Crystal; Space group; System; Theory; Remark; Result
Ir; P63/mmc; dilute W solute; ML-DFT (r2SCAN); -; solution energy relative to the elemental solute -1.27 eV
AsNSeSr₄; I4mm; -; ML-hybrid DFT (HSE06); -; estimated VBM–CBM gap 1.54 eV
BaCu₃Se₃; R3̄; -; ML-r2SCAN+rVV10; -; shear modulus 18.6 GPa
Cu2B4O5(OH)4·H2O; P-1; -; ML-DFT (r2SCAN); -; mh 13.4 mₑ
SrHg4F12; Im-3; neutral F vacancy, F-rich; ML-DFT (r2SCAN); -; formation energy 1.40 eV
a-Te₄₇Se₃₂Ga₂₁; -; -; ML-hybrid DFT (HSE06); a learned potential made the glass; estimated Eg (without band tails) 1.42 eV
S₅Y₂Zn₂; C2/c; -; ML-r2SCAN+rVV10; without LO-TO splitting; maximum zone-center phonon frequency (no LO-TO splitting) 375 cm⁻¹
Cd₀.₈₁₂₅Zn₀.₁₈₇₅Se/ZnSe₀.₁₂₅Te₀.₈₇₅ heterojunction, pseudomorphic on Zn₀.₁₂₅Cd₀.₈₇₅Se(001); -; -; ML-HSE06 + SOC; this method failed a lab check; band offset VBM(Zn₀.₁₈₇₅Cd₀.₈₁₂₅Se) − VBM(ZnTe₀.₈₇₅Se₀.₁₂₅) -0.73 eV
monolayer PbI2 on V(110); -; -; ML-r2SCAN+rVV10 with HSE06 band edges; this method failed a lab check; Schottky barrier Φn 1.10 eV
cubic GeTe(110)/tetragonal TmOI(001) heterojunction; -; -; ML-r2SCAN+rVV10 with HSE06 band edges; 4f levels left out; band offset VBM(GeTe) − VBM(TmOI) 2.22 eV
Ni₂Ge/ZnO(0001̄) Schottky contact; -; -; ML-r2SCAN with HSE06 band edges; this method failed a lab check; Schottky barrier Φn 0.05 eV
AlN₃W; R3c; W-on-Al antisite; ML-r2SCAN with HSE06 band edges; further charges may be stable; (+1/0) charge transition level above the VBM 2.34 eV
Mn6CoGe; P4/mmm; -; ML-DFT (r2SCAN); -; ΔEf -0.10 eV atom⁻¹
BeMgO₃Zn; Pmn2₁; (110) face, from the bulk band edges; ML-DFT (r2SCAN); -; ionisation energy 6.15 eV
AlF₆Li₃; Pna2₁; -; ML-r2SCAN+U and HSE06; -; static εr 7.2
CuGeZr; I4/mmm; (103) face; ML-DFT (r2SCAN); -; WF 4.25 eV
CaCr₂O₄; C2/m; (201̄) face; ML-r2SCAN+U; -; ionisation energy 4.37 eV
La2Ir3Ru3O14; R3m; -; ML-DFT-PBEsol; -; shear modulus 87 GPa
Bi₂CaSr₂; Ibam; neutral Sr vacancy defect, Sr-rich; ML-DFT (r2SCAN); -; formation energy 3.14 eV
InZr2; R-3m; -; ML-DFT (r2SCAN); -; electrical resistivity at 300 K 44.4 μΩ cm
O₇V₂Zn₂; C2/c; W atom occupying a vanadium lattice site, in the growth that favours it most; ML-r2SCAN with HSE06 band edges; further charges may be stable; defect formation enthalpy with the Fermi energy at midgap -0.18 eV
ScPtZn; F-43m; (110) surface; ML-DFT (r2SCAN); -; WF 3.83 eV
FeCoZnGe; I-4m2; (100) surface; ML-DFT (r2SCAN); -; surface energy 1.32 J m⁻²
AgCoS₂; I4̄2d; Ag vacancy defect; ML-hybrid DFT (HSE06); further charges may be stable; (0/-1) charge transition level above the VBM 0.11 eV
a-Si₀.₆₉Al₀.₂Zr₀.₁₁O₀.₅₂N₀.₉₂; -; -; ML-r2SCAN+rVV10; a learned potential made the glass; gravimetric density 3.27 g cm⁻³
a-Ge₅₀Si₁₉Te₁₆As₁₅; -; -; ML-r2SCAN+rVV10; a learned potential made the glass; gravimetric density 4.86 g cm⁻³
GeMn4P12O36; P1; -; ML-r2SCAN+U; -; estimated VBM–CBM gap 0.95 eV
Cl₃₆K₈Na₁₂NiV₃; Cm; -; ML-r2SCAN+U+rVV10; -; estimated VBM–CBM gap 0.55 eV
CuS₂Sc; Pnma; -; ML-hybrid DFT (HSE06); -; ΔEf -1.50 eV atom⁻¹
GaNO₂Zn₂; Cmc2₁; -; ML-DD-r2SCANH with spin-orbit coupling; -; estimated VBM–CBM gap 3.35 eV
La3Ru2P2O4; I4/mmm; -; ML-DFT (r2SCAN); -; bulk modulus 102 GPa
Cs₄Se₄Sn; Pnma; -; ML-r2SCAN+rVV10; -; electron effective mass m* 0.49 mₑ